Surrogate-model predictions

Compound; Symmetry; System; Theory; Remark; Result
SiC; P63mc; La migration by the interstitial mechanism, 4H, charge +1; estimated r2SCAN; -; migration barrier 2.24 eV
monoclinic hafnium oxide; -; Ta_{Hf}-Cu_{i}; estimated HSE06; shallow levels aren't counted; (−/2−) CTL above the VBM 5.43 eV